Rough figures, taken from calculations and perturbed at random

zincblende GaSb, Ga-site Zn paired with a vacant Ga site by approximate HSE06 => (3−/2−) level relative to the valence band maximum -0.06 eV
sapphire (Al₂O₃), Al-site La paired with Al-site Zr by approximate HSE06 => (2+/3+) level relative to the valence band maximum -0.32 eV
bixbyite Sc₂O₃, O-site N paired with Sc-site Zr by approximate HSE06 => (+/2+) level relative to the valence band maximum 1.81 eV
CuAu-I ordered GaInAs₂, As-site S paired with a vacant In site, modeled as an ordered alloy by approximate HSE06 => (2−/−) level relative to the valence band maximum 0.63 eV
monoclinic ZrO2 (space group P21/c), Ge on Zr's site next to Hf on Zr's site by approximate HSE06 => (2−/0) level relative to the valence band maximum 3.9 eV
zincblende BN, B-site C paired with N-site O by approximate HSE06 => (0/+) level relative to the valence band maximum 4.31 eV
HfZrO4 (space group Pc), Mg on Hf's site next to Mg on Hf's site, an ordered alloy by approximate HSE06 (remark: the host may rearrange around Mg_Hf–Mg_Hf(-2); Mg_Hf–Mg_Hf(-4) can rearrange into a lower defect; Mg_Hf–Mg_Hf(-4) may not be converged) => (4−/2−) level relative to the valence band maximum 2.03 eV
tetragonal HfSiO₄ (space group I4₁/amd, #141), Hf-site La paired with O-site N by approximate HSE06 => (2−/−) level relative to the valence band maximum 2.96 eV
alpha-GaN, N-site As paired with N-site P by approximate HSE06 => (+/2+) level relative to the valence band maximum 0.97 eV
ZrSiO4 (space group I41/amd), F on O's site next to F on O's site by approximate HSE06 (remark: F_O–F_O(0) has rearranged away from the named sites; the host may rearrange around F_O–F_O(0)) => (0/2+) level relative to the valence band maximum 5.25 eV
cubic C (space group Fd3̄m, #227), substitutional Mg paired with H in an interstitial position by approximate HSE06 => (−/0) level relative to the valence band maximum 1.67 eV
alpha-SnO, Sn-site Ga by approximate HSE06 => (−/0) level relative to the valence band maximum -0.05 eV